Machine-learning estimates, not calculations

compound, theory, remark, ideal work of separation [J/m^2]
film of TaS2 (0001) on YGe3 (010), ML-estimated r2SCAN+rVV10, -, 2.7
film of VN (100) on TaO2 (100), ML-estimated r2SCAN+rVV10, -, 1.8
film of TiAl3 (112) on ScB12 (100), ML-estimated r2SCAN+rVV10, -, 3.8
film of TlInS2 (0001) on MnF2 (100), ML-estimated r2SCAN+rVV10, -, 0.2
film of CrB (010) on RbCl (100), ML-estimated r2SCAN+rVV10, this method failed a lab check: work of separation, 0.3
film of NbRh3 (111) on RuTe2 (100), ML-estimated r2SCAN+rVV10, this method failed a lab check: work of separation, 2.3
film of Ag (110) on AgAlS2 (101), ML-estimated r2SCAN+rVV10, this method failed a lab check: work of separation, 1.2
film of bcc W (111) on PtTe (0001), ML-estimated r2SCAN+rVV10, -, 2.1